Surrogate-model predictions

Calculations on WC (11-20) deposited on Bi2MgO6 (101) with surrogate r2SCAN+rVV10 (remark: this method failed a lab check: work of separation) yield a work of separation of 5.71 J/m².
With surrogate r2SCAN+rVV10, we obtain for Hf2Te (001) deposited on NbRu (101) a work of separation of 2.48 J/m².
With surrogate r2SCAN+rVV10, we obtain for Ca (111) deposited on Pd3Sn (111) a work of separation of 2.51 J/m².
Calculations on Cmcm Zr3AlN(001) on P4/mmm Sr2Nb5O9(001) with surrogate r2SCAN+rVV10 yield a work of separation of 2.19 J/m².
Calculations on Ti9Se2 (010) deposited on Lu2Ti2O7 (110) with surrogate r2SCAN+rVV10 (remark: this method failed a lab check: work of separation) yield a work of separation of 1.71 J/m².
Calculations on P6/mmm AlB2(10-12) on P-3m1 Ta2C(01-11) with surrogate r2SCAN+rVV10 yield a work of separation of 3.3 J/m².
Calculations on Pb (111) deposited on hexagonal YSi2 (11-20) with surrogate r2SCAN+rVV10 yield a work of separation of 1 J/m².
Calculations on Cmcm TiSi2(010) on P4/nmm Ta2Se(001) with surrogate r2SCAN+rVV10 yield a work of separation of 1.16 J/m².